Estimated by a model fitted to DFT

Q: What does estimated r²SCAN+rVV10 give for the Rh(001)/Zr-terminated 211 MAX-structured Zr2SnC(0001) interface (remark: this method has passed no lab check, and failed one on pairs that react)?
A: The interfacial cleavage energy is 5.55 J m-2.

Task: estimate the estimated r²SCAN+rVV10 result for the L12 ThRh3(100)/cubic LaP(100) interface (remark: this method failed a lab check: work of separation).
Answer: work of separation (WoS) 3.96 J m-2

Q: What does estimated r²SCAN+rVV10 give for P-3m1 PdTe2(0001) on Cmm2 V2MoO8(010) (remark: this method failed a lab check: work of separation)?
A: The work of separation (WoS) is 0.45 J m-2.

Task: estimate the estimated r²SCAN+rVV10 result for P4/mmm FePt(001) on Immm LiC(101) (remark: this method failed a lab check: work of separation).
Answer: work of separation (WoS) 2.6 J m-2

Task: estimate the estimated r²SCAN+rVV10 result for the body-centered cubic Ta(110)/B2 NdHg(111) interface.
Answer: work of separation (WoS) 2.75 J m-2

Q: What does estimated r²SCAN+rVV10 give for the monoclinic V2Se9(110)/cubic TlBr(110) interface?
A: The work of separation (WoS) is 0.24 J m-2.

Q: What does estimated r²SCAN+rVV10 give for the orthorhombic Y3Ge5(011)/cubic PbTiO3(100) interface (remark: this method failed a lab check: work of separation)?
A: The work of separation (WoS) is 1.99 J m-2.

Q: What does estimated r²SCAN+rVV10 give for the orthorhombic CuTe(001)/cubic ZnTe(110) interface (remark: this method failed a lab check: work of separation)?
A: The work of separation (WoS) is 0.18 J m-2.

Q: What does estimated r²SCAN+rVV10 give for the hexagonal YSi2(10-10)/cubic NaBr(100) interface (remark: this method failed a lab check: work of separation)?
A: The work of separation (WoS) is 0.37 J m-2.

Task: estimate the estimated r²SCAN+rVV10 result for the tetragonal Nb4O5(201)/tetragonal ScVO4(100) interface (remark: this method failed a lab check: work of separation).
Answer: work of separation (WoS) 1.73 J m-2

Q: What does estimated r²SCAN+rVV10 give for P63/mmc Zr(0001) on P4/mmm MnAl(001)?
A: The work of separation (WoS) is 4.03 J m-2.

Task: estimate the estimated r²SCAN+rVV10 result for the tetragonal CuGaSe2(110)/cubic Rb3AuO(110) interface.
Answer: work of separation (WoS) 0.42 J m-2

Task: estimate the estimated r²SCAN+rVV10 result for the cubic ZrB12(110)/hexagonal SrPd5(10-10) interface.
Answer: work of separation (WoS) 3.67 J m-2

Task: estimate the estimated r²SCAN+rVV10 result for the cubic VN(100)/cubic RuSi(100) interface (remark: this method failed a lab check: work of separation).
Answer: work of separation (WoS) 2.4 J m-2

Task: estimate the estimated r²SCAN+rVV10 result for the tetragonal WB(001)/B1 LaBi(100) interface.
Answer: work of separation (WoS) 1.73 J m-2

Task: estimate the estimated r²SCAN+rVV10 result for the orthorhombic CoGe2(201)/hexagonal Nb4AlC3(0001) interface.
Answer: work of separation (WoS) 4.21 J m-2